crystal & symmetry & case & theory & remark & result \\
\hline
Pt$_{7}$In$_{7}$NbMn$_{2}$Sc$_{7}$ & Cm, No. 8 & - & ML-PBEsol & - & electron-phonon resistivity at 300 K 86 micro-ohm cm \\
BaHf0.75Sn0.25O3/K0.5Ag0.5NbO3 on NdGaO3(001) & - & - & an ML model of a dielectric-dependent hybrid + spin-orbit coupling & this method failed a lab check & valence band lineup (BaHf$_{0.75}$Sn$_{0.25}$O$_{3}$ measured from K$_{0.5}$Ag$_{0.5}$NbO$_{3}$) -0.84 eV \\
amorphous Si$_{0.54}$La$_{0.46}$O$_{x}$ & - & - & ML-r²SCAN & a learned potential made the glass & estimated bandgap with tail states 4.56 eV \\
monolayer Bi2Se3 on Sb(01-12) & - & - & ML-r2SCAN+rVV10 & - & unrelaxed separation energy per unit area 0.34 J/m2 \\
YSb$_{3}$Te$_{6}$ & P2$_{1}$, No. 4 & - & ML-r²SCAN & - & formation energy -0.49 eV per atom \\
amorphous Ge–Se–S (32 at.% Ge, 40 at.% Se and 28 at.% S) & - & - & ML-r2SCAN+D3 & a learned potential made the glass & formation energy per atom -0.20 eV per atom \\
CuGeO$_{3}$ & R$\bar{3}$, No. 148 & paired Ge-on-Cu and Cu-on-Ge antisites, charge: 0 & ML-r²SCAN & - & ΔE for site exchange of a nearby atom pair 3.27 eV \\
In$_{0.0625}$Al$_{0.9375}$As$_{0.9375}$Sb$_{0.0625}$/Ga$_{0.6875}$In$_{0.3125}$As interface grown on GaAs(001) & - & - & ML-HSE06 + spin-orbit coupling & this method failed a lab check & conduction band lineup (In$_{0.3125}$Ga$_{0.6875}$As measured from In$_{0.0625}$Al$_{0.9375}$As$_{0.9375}$Sb$_{0.0625}$) -0.40 eV \\
monolayer WSe2 on Ag(100) & - & - & ML-r2SCAN+rVV10 with HSE06 band edges & this method failed a lab check & φ$_{Bn}$ 0.59 eV \\
amorphous As76Ge18Al6 oxide & - & - & ML-r2SCAN+rVV10 & a learned potential made the glass & density (d) 3.96 g/cm^3 \\
(0001) AlPd$_{6}$La$_{2}$ surface & P6$_{3}$/mmc, No. 194 & - & ML-PBEsol & - & electron work function 3.54 eV \\
GaSb$_{0.75}$As$_{0.25}$/InAs interface grown on In$_{0.5}$Al$_{0.5}$As(001) & - & - & ML-HSE06 + spin-orbit coupling & this method failed a lab check & conduction band lineup (InAs measured from GaAs$_{0.25}$Sb$_{0.75}$) -0.80 eV \\